Surrogate-model predictions

formula & theory & remark & result \\
\hline
SrAgP (10$\bar{1}$0) (P6$_3$/mmc) on GeTe (100) (Fm$\bar{3}$m) & ML-predicted r2SCAN+rVV10 & - & ideal work of separation (W$_{sep}$) 0.74 J m-2 \\
P-6m2 InSe(0001) on I222 Ag2BaSnS4(010) & ML-predicted r2SCAN+rVV10 & - & ideal work of separation (W$_{sep}$) 0.22 J m-2 \\
Mo$_5$Ge$_3$ (110) (I4/mcm) on NbAs$_2$ (20$\bar{1}$) (C2/m) & ML-predicted r2SCAN+rVV10 & - & ideal work of separation (W$_{sep}$) 2.82 J m-2 \\
Li (110) (Im$\bar{3}$m) on Mo$_2$N (101) (I4$_1$/amd) & ML-predicted r2SCAN+rVV10 & - & ideal work of separation (W$_{sep}$) 2.56 J m-2 \\
Ti$_3$B$_4$ (001) (Immm) on NiS (11$\bar{2}$0) (R3m) & ML-predicted r2SCAN+rVV10 & - & ideal work of separation (W$_{sep}$) 2.99 J m-2 \\
TbHg (111) (Pm$\bar{3}$m) on YAg (111) (Pm$\bar{3}$m) & ML-predicted r2SCAN+rVV10 & - & ideal work of separation (W$_{sep}$) 2.79 J m-2 \\
PtGeSe (010) (Pca2$_1$) on As$_2$O$_5$ (100) (P2$_1$2$_1$2$_1$) & ML-predicted r2SCAN+rVV10 & - & ideal work of separation (W$_{sep}$) 0.89 J m-2 \\
ZrTe$_3$ (001) (P2$_1$/m) on BaB$_2$Se$_6$ (001) (Cmce) & ML-predicted r2SCAN+rVV10 & this method failed a lab check: work of separation & ideal work of separation (W$_{sep}$) 0.27 J m-2 \\
SrCaSi (001) (Pnma) on ZrS$_2$ (0001) (P$\bar{3}$m1) & ML-predicted r2SCAN+rVV10 & - & ideal work of separation (W$_{sep}$) 1.18 J m-2 \\
La$_2$Hf$_2$O$_7$ (110) (Fd$\bar{3}$m) on Na$_2$PtO$_2$ (001) (Immm) & ML-predicted r2SCAN+rVV10 & - & ideal work of separation (W$_{sep}$) 0.75 J m-2 \\
Cu$_3$VS$_4$ (110) (P$\bar{4}$3m) on NaMgF$_3$ (001) (Pnma) & ML-predicted r2SCAN+rVV10 & - & ideal work of separation (W$_{sep}$) 0.63 J m-2 \\
Ni$_3$B (010) (Pnma) on W (111) (Im$\bar{3}$m) & ML-predicted r2SCAN+rVV10 & - & ideal work of separation (W$_{sep}$) 5.47 J m-2 \\
I4/mmm Tb2O2Te(103) on Imma BaPbO3(001) & ML-predicted r2SCAN+rVV10 & - & ideal work of separation (W$_{sep}$) 1.74 J m-2 \\
HfIr$_3$ (110) (Pm$\bar{3}$m) on MgAl$_2$O$_4$ (100) (Fd$\bar{3}$m) & ML-predicted r2SCAN+rVV10 & this method failed a lab check: work of separation & ideal work of separation (W$_{sep}$) 2.72 J m-2 \\
I4/mmm MoSi2(110) on P-3m1 SrMg2Sb2(0001) & ML-predicted r2SCAN+rVV10 & this method failed a lab check: work of separation & ideal work of separation (W$_{sep}$) 1.53 J m-2 \\
Tl(0001) on Ga-ended Ti2GaC(0001) (211 MAX structure) & ML-predicted r2SCAN+rVV10 & this method has passed no lab check, and failed one on pairs that react & separation work 1.15 J m-2 \\
W (110) (Im$\bar{3}$m) on GaAs (100) (F$\bar{4}$3m) & ML-predicted r2SCAN+rVV10 & this method failed a lab check: work of separation & ideal work of separation (W$_{sep}$) 3.21 J m-2 \\
ZrTe (11$\bar{2}$0) (P$\bar{6}$m2) on SrSnO$_3$ (010) (Pnma) & ML-predicted r2SCAN+rVV10 & this method failed a lab check: work of separation & ideal work of separation (W$_{sep}$) 2.35 J m-2 \\
HfRu (110) (Pm$\bar{3}$m) on Mo$_5$Si$_3$ (110) (I4/mcm) & ML-predicted r2SCAN+rVV10 & - & ideal work of separation (W$_{sep}$) 4.12 J m-2 \\
SnTe (110) (Fm$\bar{3}$m) on CaF$_2$ (110) (Fm$\bar{3}$m) & ML-predicted r2SCAN+rVV10 & - & ideal work of separation (W$_{sep}$) 0.33 J m-2 \\
P-3m1 Ta2C(0001) on P-62m SrAs(10-10) & ML-predicted r2SCAN+rVV10 & this method failed a lab check: work of separation & ideal work of separation (W$_{sep}$) 2.48 J m-2 \\
Pd (111) (Fm$\bar{3}$m) on ScSe (100) (Fm$\bar{3}$m) & ML-predicted r2SCAN+rVV10 & - & ideal work of separation (W$_{sep}$) 3 J m-2 \\
P63/m Nb3Se4(10-10) on Fd-3m TiW(100) [bcc (100)] & ML-predicted r2SCAN+rVV10 & - & ideal work of separation (W$_{sep}$) 2.24 J m-2 \\
PtCoO$_2$ (01$\bar{1}$2) (R$\bar{3}$m) on BaAg$_5$ (10$\bar{1}$0) (P6/mmm) & ML-predicted r2SCAN+rVV10 & - & ideal work of separation (W$_{sep}$) 1.88 J m-2 \\